Neither calculated nor measured, every value below is a machine-learned model's estimate of what the named method would find. Some random noise has been added.

Note that the ML-estimated HSE06 pair binding energy (energy of the isolated neutral defects minus that of the neutral pair) for one Ag atom in an interstitial position and Mn on the B sublattice side by side in BN (P63/mmc) is about 2.1 eV.
In the ML-estimated HSE06 description of La2O3 (P-3m1) containing a single Te atom replacing O and As occupying one O site as nearest neighbours, the pair binding energy (energy of the isolated neutral defects minus that of the neutral pair) is about -0.1 eV.
Method: ML-estimated HSE06; property: binding energy; structure: a pair of adjacent defects in zinc-blende AlAs comprising one O atom in place of a host As atom and the Sb_As substitutional defect (remark: all defects neutral); value: 0.6 eV.
We report the ML-estimated HSE06 neutral-pair binding energy (positive when the pair is more stable than its separate neutral parts) for the Te_O substitutional defect next to the Au_Cu substitutional defect in Cu2O as 0.40 eV.
We consider the 1NN complex of the Cd-on-Hf substitution with Co occupying one Hf site in polar orthorhombic HfO2, for which the ML-estimated HSE06 pair stabilization energy (energy saved by combining two neutral defects into a neutral complex) is 0.5 eV.
System: Sc at an interstitial site as a nearest neighbour of a vacant O site in SnO (remark: all defects neutral); functional: ML-estimated HSE06; defect-pair binding energy: 0.1 eV.
What does ML-estimated HSE06 give for the binding energy (drop in energy from two distant neutral defects to one neutral pair) of the first-neighbour pair formed by substitutional Cr on the B site and a vacancy on the B sublattice in bulk hexagonal BN? 3.4 eV.
Going by ML-estimated HSE06, the binding energy (neutral pair relative to its separate neutral parts, positive if bound) for Mg substituting for Zn directly beside the Nb-on-Zn substitution in ZnTe (F-43m) should be 0.9 eV.
The ML-estimated HSE06 number for the binding energy (drop in energy from two distant neutral defects to one neutral pair) of C at a site normally held by O immediately neighbouring Bi occupying one Al site in Al2O3 (C2/m) is about 3.7 eV.
For reference, the ML-estimated HSE06 pair binding energy (neutral charge states, negative if unbound) for an extra Sc atom between lattice sites directly beside Sb occupying one N site in cubic BN is about 1.44 eV.
